Estimates for ideal, clean interfaces

When a film of Fm-3m Al(100) on Pm-3n Nb$_3$Sn(100) is calculated with ML-r2SCAN+rVV10, the work of separation is 3.38 J/m².

When a film of P-4m2 AlInP$_2$(100) [zincblende (110)] on Fm-3m Li$_2$S(110) is calculated with ML-r2SCAN+rVV10, the work of separation is 1.48 J/m².

We ran ML-r2SCAN+rVV10 on a film of Pm-3m SmRh(110) on Pm-3m SrTiO$_3$(110) (remark: this method failed a lab check: work of separation) and found that its work of separation is 1.78 J/m².

We ran ML-r2SCAN+rVV10 on a film of Pmmn Cu$_3$Al(021) on R3m InSe(0001) (remark: this method failed a lab check: work of separation) and found that its work of separation is 0.5 J/m².